# Values estimated by a neural network

With ML-DFT-r2SCAN, we obtain for Zr3B3N (R3m) a heat of formation of -1.23 eV per atom. Calculations on a native oxygen interstitial in cubic HfMo2O8 (P2_13) with ML-DFT-HSE06 (remark: further charges may be stable) yield a charge-state transition level (+1/0) referenced to the VBM of 2.04 eV. With ML-r2SCAN+rVV10, we obtain for Ca(ClO3)2 (P3) a heat of formation of -0.83 eV per atom. With ML-r2SCAN+rVV10, we obtain for monolayer GaS supported on As (0001) an ideal work of separation (unrelaxed) of 0.22 J/m². Calculations on AgZn2GaSe2S2 (Pmm2) (at 300 K) with ML-r2SCAN+rVV10 yield a lattice thermal conductivity κ_l in the absence of isotopic disorder of 2.54 W/(m·K). With ML-r2SCAN+rVV10, we obtain for CaHBr (001) on B4C (010) (remark: this method failed a lab check) a work of separation per unit area of 0.37 J/m². Calculations on dilute-limit Al incorporation in Bi (R-3m) with ML-r2SCAN+rVV10 yield a heat of solution with respect to the pure elemental solute of 0.83 eV. Calculations on an In0.1875Al0.375Ga0.4375As/In0.125Al0.875As0.125P0.875 heterostructure, strained to GaAs (001) with ML-HSE06+SOC (remark: this method failed a lab check) yield a ΔE_c (In0.125Al0.875As0.125P0.875 relative to In0.1875Al0.375Ga0.4375As) of -0.35 eV. Calculations on a Cd0.3125Zn0.6875Se/ZnSe heterostructure, strained to Ge (110) with ML-HSE06+SOC (remark: this method failed a lab check) yield a ΔE_c (ZnSe relative to Zn0.6875Cd0.3125Se) of 0.26 eV. Calculations on zirconium-copper-boron glass (35 at.% Zr, 34 at.% Cu and 31 at.% B) with ML-DFT-r2SCAN (remark: a learned potential made the glass; the modulus is about 15% above a fully relaxed glass's) yield a Young's modulus of 132 GPa. Calculations on Ti10Al2CO13 (Amm2) with ML-DFT-r2SCAN yield a heat of formation of -2.79 eV per atom. With ML-DFT-r2SCAN, we obtain for the Ce2YN3(001) surface (Immm) an E_surf of 1.04 J/m². With ML-DFT-r2SCAN, we obtain for the TlAgSe(100) surface (Pnma) an ionization energy of 3.94 eV. With ML-r2SCAN+rVV10, we obtain for a neutral sulfur-site vacancy in Tb3HfS6 (P2_1/m) (S-rich) an E_f of 4.26 eV. With ML-DFT-r2SCAN, we obtain for TiGa3/GaAs (100) an interfacial energy γ of 0.98 J/m². Calculations on the KCu2Sb2(001) surface (I4/mmm) with ML-r2SCAN+rVV10 yield an E_surf of 0.46 J/m².